Estimates for ideal, clean interfaces

We ran ML-estimated r2SCAN+rVV10 on RhSi(111) (P2_13) with an Y4C5(010) (Pbam) overlayer and found that its work of separation is 3.35 J/m². When Mo3Te4(01-12) (R-3) with a Nb3Sn(110) (Pm-3n) overlayer is calculated with ML-estimated r2SCAN+rVV10, the work of separation is 2.63 J/m². We ran ML-estimated r2SCAN+rVV10 on Ti2O3(0001) (R-3c) with a TiB2(0001) (P6/mmm) overlayer and found that its work of separation is 3.71 J/m². We ran ML-estimated r2SCAN+rVV10 on PdCu3(110) (Pm-3m) with a LuRh2(111) (Fd-3m) overlayer and found that its work of separation is 3.64 J/m².